Estimates for ideal, clean interfaces

ML-r2SCAN+rVV10 gives P6/mmm YB2(10-11) on Fm-3m LaH2(111) a work of separation of 1.6 J m⁻².
ML-r2SCAN+rVV10 gives tetragonal Mo2N (001) on a face-centered cubic Rh (110) substrate a work of separation of 4 J m⁻².
ML-r2SCAN+rVV10 gives Fe2P-type Pd2Si (10-10) on a cubic TiRu (110) substrate a work of separation of 4.1 J m⁻².
ML-r2SCAN+rVV10 predicts that Pm-3m Sc3InN(100) on Pa-3 ZnSe2(100) (remark: this method failed a lab check: work of separation) has a work of separation of 3.8 J m⁻².